Calculated results with some random noise added

When the Se–vacancy pair moving on the C sublattice in diamond-cubic carbon (neutral charge state) is calculated with approximate r2SCAN (remark: r2SCAN's barrier changed by +0.40 eV from the smaller supercell to the larger, so it may not be converged in the cell's size; The program warned of excitonic_instability at the lowest form or on the highest hop, so an electronic state may not be the lowest; At the highest saddle the closed shell isn't the lowest electronic state), the migration barrier (in all three dimensions) is 8.86 eV.
We ran approximate HSE06 on C on S's site next to Re on Mo's site in 2H-MoS2 [P63/mmc] (remark: the donor level of Re_Mo is probably too deep) and found that its binding energy (positive if they attract) (Fermi level at the valence band's top) is 0.22 eV.
We ran approximate r2SCAN on the Ge–vacancy pair moving on the Nb sublattice in bcc niobium metal and found that its migration barrier (in all three dimensions) is 0.58 eV.
When Sn on In's site next to interstitial O in InGaZnO4 [P2/m] (an ordered alloy) is calculated with approximate HSE06, the binding energy (positive if they attract) (Fermi level at the valence band's top) is -0.45 eV.
We ran approximate HSE06 on a vacancy of O next to a vacancy of O in theta-Al2O3 [C2/m] and found that its transition level below conduction band (0/-1) is 0.03 eV.
When the Cd–Cd complex (Cd_{Ga}–Cd_{Ga}) in hexagonal gallium(III) nitride is calculated with approximate HSE06, the binding energy (positive if they attract) (Cd_Ga(0) + Cd_Ga(0) → Cd_Ga–Cd_Ga(0)) is 0.17 eV.
We ran approximate HSE06 on the Si–C complex (Si_{Hf}–C_{O}) in ferroelectric orthorhombic hafnia (remark: the host may rearrange around C_O–Si_Hf(+6); C_O–Si_Hf(+6) may not be converged; the host may rearrange around C_O(+6); C_O(+6) may not be converged) and found that its binding energy (positive if they attract) (Fermi level at the host's own trapped hole's level) is 1.69 eV.
We ran approximate HSE06 on Sr on La's site next to a vacancy of La in hexagonal La2O3 [P-3m1] (remark: the host may rearrange around Sr_La–v_La(0); the host may rearrange around v_La(0)) and found that its binding energy (positive if they attract) (between neutral defects) is 1.44 eV.
We ran approximate HSE06 on the P–O complex (P_{C}–O_{C}) in 4H-silicon carbide and found that its binding energy (positive if they attract) (Fermi level at the conduction band's bottom) is 1.08 eV.
When Ga on Mg's site next to Li on Mg's site in MgO [Fm-3m] is calculated with approximate HSE06, the transition level below conduction band (0/-2) is 0.16 eV.
When Se migration by the vacancy mechanism in GaP [F-43m] (zinc-blende, on P's site, paired with a vacancy of P, charge +2) is calculated with approximate r2SCAN (remark: The guest and the vacancy have formal charges of one sign, so they may repel, and be kept together only by the definition; The lowest form's or the saddle's largest moves, in the smaller cell and then in HSE06, add up to over 0.8 Å, so HSE06's value is less sure), the migration barrier (in all three dimensions) is 2.48 eV.
We ran approximate HSE06 on the vacancy–N complex (V_{Ga}–N_{O}) in beta-gallium(III) oxide (remark: N_O–v_Ga(+1) can rearrange into a lower defect; N_O–v_Ga can rearrange into a lower defect) and found that its transition level above valence band (+3/+1) is 2.19 eV.
We ran approximate HSE06 on N on O's site next to N on O's site in rutile GeO2 [P42/mnm] and found that its binding energy (positive if they attract) (N_O(-1) + N_O(-1) → N_O–N_O(-2)) is -0.06 eV.
We ran approximate HSE06 on the H–vacancy complex (H_{i}–V_{Ge}) in zinc blende SiGe (alloy in an ordered configuration) (remark: v_Ge–H_i(-1) can rearrange into a lower defect; v_Ge(0) can rearrange into a lower defect) and found that its binding energy (positive if they attract) (v_Ge(0) + H_i(-1) → v_Ge–H_i(-1)) is 2.29 eV.
We ran approximate HSE06 on the Si–Ga complex (Si_{Zr}–Ga_{Zr}) in monoclinic zirconium dioxide [P2_1/c] (remark: the host may rearrange around Ga_Zr–Si_Zr(+1)) and found that its binding energy (positive if they attract) (Ga_Zr(0) + Si_Zr(+1) → Ga_Zr–Si_Zr(+1)) is 0.67 eV.
We ran approximate HSE06 on the O–La complex (O_{F}–La_{Ca}) in α-calcium fluoride (remark: the host may rearrange around La_Ca–O_F(-2); the host may rearrange around La_Ca(-1)) and found that its binding energy (positive if they attract) (La_Ca(-1) + O_F(-1) → La_Ca–O_F(-2)) is 0.41 eV.